Approximate values from a learned model for possibly hypothetical materials (not simulated directly):

In0.4375Ga0.5625As/GaAs0.5625P0.4375 on GaAs0.875P0.125(110) / ML-HSE06 + spin-orbit coupling (remark: this method failed a lab check) / hole barrier from the first layer into the second 0.43 eV
Hf2AlN (space group P63/mmc) / ML-DFT-r2SCAN / mean linear thermal expansion at 300 K 7.1 ppm/K
a-ZnO-Ga2O3-SiO2 (18.2 mol% SiO2 and 13.6 mol% Ga2O3, balance ZnO) / ML-DFT-r2SCAN (remark: a learned potential made the glass) / static dielectric constant 10.6
monolayer SnS on PtTe2 / ML-r2SCAN+rVV10 with HSE06 band edges (remark: this method failed a lab check) / electron barrier 1.15 eV
Ba7Th(BO3)6 (space group R-3) / ML-DFT-HSE06 / predicted band gap 5.81 eV
amorphous Ba51Mg49 oxynitride with 41% N / ML-r2SCAN+rVV10 (remark: a learned potential made the glass) / formation energy -1.83 eV/atom
spiroffite (Mn2Te3O8), one manganese and one tellurium atom with their lattice sites swapped, charge: 0 / ML-r2SCAN+U / energy to exchange two nearby atoms 1.76 eV
(01-11)-oriented Sm2ScHfRe4Os4 surface (space group P3m1) / ML-DFT-r2SCAN / surface energy 2.50 J/m2
YGa3Co2 (space group P6/mmm), (21-32) surface / ML-DFT-r2SCAN / surface energy 1.49 J/m2
EuGaPt (space group P6/mmm) / ML-DFT-r2SCAN / bulk modulus 79 GPa
Cu2FeSiS4 (space group I-42m) / ML-r2SCANh (remark: without LO-TO splitting) / highest zone-center phonon 497 cm-1
(110)-oriented ZnTi4O3 surface (space group I-4m2) / ML-DFT-r2SCAN / work function 3.30 eV
alpha-ThP2O7, temperature: 300 / ML-DFT-r2SCAN / mean lattice thermal conductivity with one isotope of each element at 300 K by the Boltzmann equation in r2SCAN 1.30 W/(m K)
NiBi6PtS3O17 (space group P-6m2), V_{O} migration, path: the easiest / ML-r2SCAN+U on a learned potential's paths / migration barrier 0.63 eV
Pb3SbF9 (space group P4/nmm) / ML-r2SCAN+rVV10 / formation energy -2.56 eV/atom
hexagonal ruthenium (0001)/cuprite cuprous oxide (110) / ML-r2SCAN+rVV10 (remark: this method failed a lab check) / work of separation 2.50 J/m²